Approximate values from a learned model (not simulated directly):

Mn2ZnTiS4 (I-4) was studied in ML-HSE06, where its estimated band gap Eg equals 1.71 eV.

amorphous Ti39La29K27Fe5 oxide was studied in ML-r²SCAN+rVV10 (remark: a learned potential made the glass), where its material density equals 4.47 g/cc.